Approximate values: calculated results with some random noise added.

With approximate HSE, the conduction band offset (Ge less Si0.25Ge0.75) for the interface of Ge on Si0.25Ge0.75(001) (remark: the alloy is an ordered stand-in) is 0.06 eV.
If approximate r²SCAN is used for the In0.5Al0.5P/In0.5Ga0.5P(001) interface, the resulting conduction band offset (In0.5Al0.5P less In0.5Ga0.5P) is 0.16 eV.
The entry for the interface of In0.5Ga0.5As on InP(001) records the approximate HSE conduction band offset (In0.5Ga0.5As less InP) as about -0.4 eV.
Evaluating the conduction band offset (Ge less Si0.25Ge0.75) for the interface of Ge on Si0.25Ge0.75(001) (remark: the alloy is an ordered stand-in) with approximate r²SCAN gives about 0.22 eV.
In approximate r²SCAN, the conduction band offset (AlN less GaN) associated with the AlN/GaN(0001) interface is about 1.51 eV.
According to approximate HSE, the conduction band offset (In0.5Al0.5As less In0.5Ga0.5As) for the interface of In0.5Al0.5As on In0.5Ga0.5As(001) equals 0.6 eV.
Estimated conduction band offset (Ge less Si) for the interface of Ge on Si(110) (approximate HSE): 0.12 eV.
For the conduction band offset (GaAs less Ge) for the interface of GaAs on Ge(110), the approximate r²SCAN value is 0.03 eV.
Entry for the AlN/GaN(0001) interface: approximate r²SCAN conduction band offset (AlN less GaN) = about 1.5 eV.
According to approximate r²SCAN, the conduction band offset (Al0.5Ga0.5As less GaAs) for the Al0.5Ga0.5As/GaAs(001) interface equals about 0.46 eV.
At the approximate HSE level, the conduction band offset (Si0.5Ge0.5 less Si) for the heterojunction formed by Si0.5Ge0.5 on (111)-oriented Si (remark: the alloy is an ordered stand-in) is about 0.06 eV.
Note on the interface of Al0.5Ga0.5As on GaAs(001): conduction band offset (Al0.5Ga0.5As less GaAs) with approximate r²SCAN is 0.3 eV.
